Estimates only: a machine-learned model predicted what each named method would give, and no value below is a calculation or measurement. Some random noise has been added.

Surrogate HSE06 puts the interstitial-to-cluster binding energy for the carbon interstitial attached to a monovacancy with three Ga substituted in its first shell in Si (remark: all defects neutral) at 4.36 eV.
With surrogate HSE06, the E_b for neutral pair from neutral constituents (> 0 is attractive) for the Al_{i}–Nb_{i} pair in Si (silicon) is 1.0 eV.
With surrogate HSE06, the binding energy for neutral pair from neutral constituents (positive = bound) for a substitutional Co impurity adjacent to a substitutional Sb impurity in Si-I is 1.37 eV.
Surrogate HSE06 predicts the interstitial trapping energy for an interstitial titanium atom added to a monovacancy with four In substituted in its first shell in diamond-cubic Ge (Fd3̄m) (remark: all defects neutral) to be 1.1 eV.
